This document contains no calculations or measurements, only machine-learned estimates of what each named method would give. Some random noise has been added.

Note on a single Fe interstitial and a single O interstitial side by side in silicon: neutral-pair binding energy (positive when the pair is more stable than its separate neutral parts) with ML-estimated HSE06 is 0.2 eV.
Question: For the dopant-decorated vacancy AlC3V in Si (Fd-3m), what is the full dissociation energy (cost of separating the cluster into a vacancy and individual dopants, all neutral) in ML-estimated HSE06? Answer: 2.69 eV.
For the pair stabilization energy (energy saved by combining two neutral defects into a neutral complex) for the Se_Ge substitutional defect in the first coordination shell of La at a site normally held by Ge in germanium, the ML-estimated HSE06 value is 2.6 eV.
What does ML-estimated HSE06 give for the association energy (energy released on pairing, with all species neutral) of substitutional Mo on the Si site paired with Ru on the Si sublattice at nearest-neighbour distance in silicon? 1.21 eV.
We consider the 1NN complex of Ga substituting for Ge with interstitial Au in SiGe (F-43m) (remark: all defects neutral), for which the ML-estimated HSE06 pair binding energy is about 1.23 eV.
We consider the defect in germanium made by adding an extra C atom between lattice sites to a cluster of two Mg substituted next to a vacancy, for which the ML-estimated HSE06 neutral-interstitial binding energy is about 3.7 eV.
Modelling SiGe, ordered as zinc blende (the real alloy is random) containing Sr substituting for Si and Ni substituting for Ge as nearest neighbours with ML-estimated HSE06, one finds that the binding energy (cost of moving the two defects far apart, all species neutral) is about 1.9 eV.
